1. crystalline V3Pb on amorphous HfO2: ML-r2SCAN (remark: a learned potential made the glass) unrelaxed Wad 2.16 J/m^2
2. CsRa₂CaCN₅F₄ (P2): ML-r2SCAN+rVV10 bulk modulus K 46.4 GPa